Neural-network predictions for possibly hypothetical materials.

compound  method  remark  result
La₀.₅Bi₀.₅Ga₀.₇₅In₀.₂₅O₃/LaGaO₃ heterostructure grown on KNbO₃(001)  an ML model of a dielectric-dependent hybrid with spin–orbit coupling  this method failed a lab check  valence band offset E_v(La₀.₅Bi₀.₅Ga₀.₇₅In₀.₂₅O₃) − E_v(LaGaO₃) 0.71 eV
β-Ga₂O₃/β-Al₁.₅Ga₀.₅O₃ heterostructure grown on β-Ga₂O₃(001)  an ML model of a dielectric-dependent hybrid with spin–orbit coupling  this method failed a lab check  valence band offset E_v(β-Ga₂O₃) − E_v(β-Al₁.₅Ga₀.₅O₃) 0.28 eV
β-Al₀.₇₅In₀.₅Ga₀.₇₅O₃/β-Al₁.₅In₀.₅O₃ heterostructure grown on β-Al₁.₅In₀.₅O₃(2̄01)  an ML model of a dielectric-dependent hybrid with spin–orbit coupling  this method failed a lab check  valence band offset E_v(β-Al₀.₇₅In₀.₅Ga₀.₇₅O₃) − E_v(β-Al₁.₅In₀.₅O₃) 0.37 eV
SrHfO₃/Ba₀.₅Ca₀.₅ZrO₃ heterostructure grown on Sr₀.₅Pb₀.₅Zr₀.₅Ti₀.₅O₃(001)  an ML model of a dielectric-dependent hybrid with spin–orbit coupling  this method failed a lab check  valence band offset E_v(SrHfO₃) − E_v(Ba₀.₅Ca₀.₅ZrO₃) 0.01 eV
SrHfO₃/PbHf₀.₇₅Ti₀.₂₅O₃ heterostructure grown on BaSnO₃(001)  an ML model of a dielectric-dependent hybrid with spin–orbit coupling  this method failed a lab check  valence band offset E_v(SrHfO₃) − E_v(PbHf₀.₇₅Ti₀.₂₅O₃) -1.25 eV
NaSbO₃/NaTa₀.₅Sb₀.₅O₃ heterostructure grown on La₀.₅Bi₀.₅AlO₃(001)  an ML model of a dielectric-dependent hybrid with spin–orbit coupling  this method failed a lab check  valence band offset E_v(NaSbO₃) − E_v(NaTa₀.₅Sb₀.₅O₃) -0.15 eV
LaGa₀.₇₅In₀.₂₅O₃/PbTiO₃ heterostructure grown on Ba₀.₅Pb₀.₅TiO₃(001)  an ML model of a dielectric-dependent hybrid with spin–orbit coupling  this method failed a lab check  valence band offset E_v(LaGa₀.₇₅In₀.₂₅O₃) − E_v(PbTiO₃) -1.16 eV
K0.5Na0.5TaO3/Sr0.5Ca0.5ZrO3 on KNbO3(001)  an ML model of a dielectric-dependent hybrid with spin–orbit coupling  this method failed a lab check  valence band offset E_v(K₀.₅Na₀.₅TaO₃) − E_v(Sr₀.₅Ca₀.₅ZrO₃) 0.31 eV
KNbO₃/LaAl₀.₅In₀.₅O₃ heterostructure grown on KNbO₃(001)  an ML model of a dielectric-dependent hybrid with spin–orbit coupling  this method failed a lab check  valence band offset E_v(KNbO₃) − E_v(LaAl₀.₅In₀.₅O₃) 0.20 eV
NaNbO₃/Ca₀.₅Pb₀.₅Sn₀.₅Ti₀.₅O₃ heterostructure grown on SrZrO₃(001)  an ML model of a dielectric-dependent hybrid with spin–orbit coupling  this method failed a lab check  valence band offset E_v(NaNbO₃) − E_v(Ca₀.₅Pb₀.₅Sn₀.₅Ti₀.₅O₃) -0.57 eV
NaTaO3/BaSnO3 on SrTiO3(001)  an ML model of a dielectric-dependent hybrid with spin–orbit coupling  this method failed a lab check  valence band offset E_v(NaTaO₃) − E_v(BaSnO₃) 0.19 eV
Ba₀.₅Pb₀.₅Hf₀.₇₅Sn₀.₂₅O₃/PbSnO₃ heterostructure grown on La₀.₅Bi₀.₅InO₃(001)  an ML model of a dielectric-dependent hybrid with spin–orbit coupling  this method failed a lab check  valence band offset E_v(Ba₀.₅Pb₀.₅Hf₀.₇₅Sn₀.₂₅O₃) − E_v(PbSnO₃) -0.17 eV
K0.5Ag0.5TaO3/Sr0.5Ca0.5Sn0.25Ti0.75O3 on AgNbO3(001)  an ML model of a dielectric-dependent hybrid with spin–orbit coupling  this method failed a lab check  valence band offset E_v(K₀.₅Ag₀.₅TaO₃) − E_v(Sr₀.₅Ca₀.₅Sn₀.₂₅Ti₀.₇₅O₃) 0.32 eV
β-Al0.5In0.5GaO3/β-Al0.5Ga1.5O3 on β-In2O3(010)  an ML model of a dielectric-dependent hybrid with spin–orbit coupling  this method failed a lab check  valence band offset E_v(β-Al₀.₅In₀.₅GaO₃) − E_v(β-Al₀.₅Ga₁.₅O₃) 0.07 eV
Ba₀.₅Sr₀.₅TiO₃/AgTa₀.₇₅Sb₀.₂₅O₃ heterostructure grown on BiGa₀.₇₅Sc₀.₂₅O₃(001)  an ML model of a dielectric-dependent hybrid with spin–orbit coupling  this method failed a lab check  valence band offset E_v(Ba₀.₅Sr₀.₅TiO₃) − E_v(AgTa₀.₇₅Sb₀.₂₅O₃) -0.14 eV
Sr0.5Pb0.5Sn0.75Ti0.25O3/La0.5Bi0.5In0.5Lu0.5O3 on La0.5Bi0.5In0.5Lu0.5O3(001)  an ML model of a dielectric-dependent hybrid with spin–orbit coupling  this method failed a lab check  valence band offset E_v(Sr₀.₅Pb₀.₅Sn₀.₇₅Ti₀.₂₅O₃) − E_v(La₀.₅Bi₀.₅In₀.₅Lu₀.₅O₃) -0.17 eV
β-Al1.25In0.25Ga0.5O3/β-Al0.25Ga1.75O3 on β-In0.25Ga1.75O3(010)  an ML model of a dielectric-dependent hybrid with spin–orbit coupling  this method failed a lab check  valence band offset E_v(β-Al₁.₂₅In₀.₂₅Ga₀.₅O₃) − E_v(β-Al₀.₂₅Ga₁.₇₅O₃) -0.19 eV
SrZr₀.₂₅Hf₀.₇₅O₃/PbHf₀.₅Ti₀.₅O₃ heterostructure grown on SrTiO₃(001)  an ML model of a dielectric-dependent hybrid with spin–orbit coupling  this method failed a lab check  valence band offset E_v(SrZr₀.₂₅Hf₀.₇₅O₃) − E_v(PbHf₀.₅Ti₀.₅O₃) -1.39 eV
β-Al₀.₇₅In₀.₅Ga₀.₇₅O₃/β-Al₁.₅In₀.₅O₃ heterostructure grown on β-AlIn₀.₂₅Ga₀.₇₅O₃(001)  an ML model of a dielectric-dependent hybrid with spin–orbit coupling  this method failed a lab check  valence band offset E_v(β-Al₀.₇₅In₀.₅Ga₀.₇₅O₃) − E_v(β-Al₁.₅In₀.₅O₃) 0.37 eV
β-Al₀.₂₅In₀.₂₅Ga₁.₅O₃/β-Al₀.₇₅In₀.₅Ga₀.₇₅O₃ heterostructure grown on β-Al₁.₅In₀.₅O₃(001)  an ML model of a dielectric-dependent hybrid with spin–orbit coupling  this method failed a lab check  valence band offset E_v(β-Al₀.₂₅In₀.₂₅Ga₁.₅O₃) − E_v(β-Al₀.₇₅In₀.₅Ga₀.₇₅O₃) -0.09 eV
PbZr0.25Sn0.75O3/Ba0.5Sr0.5ZrO3 on PrScO3(001)  an ML model of a dielectric-dependent hybrid with spin–orbit coupling  this method failed a lab check  valence band offset E_v(PbZr₀.₂₅Sn₀.₇₅O₃) − E_v(Ba₀.₅Sr₀.₅ZrO₃) 1.00 eV
β-Al₀.₇₅In₀.₂₅GaO₃/β-Al₀.₅Ga₁.₅O₃ heterostructure grown on β-Al₁.₅Ga₀.₅O₃(2̄01)  an ML model of a dielectric-dependent hybrid with spin–orbit coupling  this method failed a lab check  valence band offset E_v(β-Al₀.₇₅In₀.₂₅GaO₃) − E_v(β-Al₀.₅Ga₁.₅O₃) 0.15 eV
LaGa₀.₇₅Sc₀.₂₅O₃/KTa₀.₇₅Nb₀.₂₅O₃ heterostructure grown on K₀.₅Ag₀.₅Nb₀.₇₅Sb₀.₂₅O₃(001)  an ML model of a dielectric-dependent hybrid with spin–orbit coupling  this method failed a lab check  valence band offset E_v(LaGa₀.₇₅Sc₀.₂₅O₃) − E_v(KTa₀.₇₅Nb₀.₂₅O₃) 0.05 eV
β-Al1.5In0.5O3/β-AlGaO3 on β-Al0.25Ga1.75O3(001)  an ML model of a dielectric-dependent hybrid with spin–orbit coupling  this method failed a lab check  valence band offset E_v(β-Al₁.₅In₀.₅O₃) − E_v(β-AlGaO₃) -0.11 eV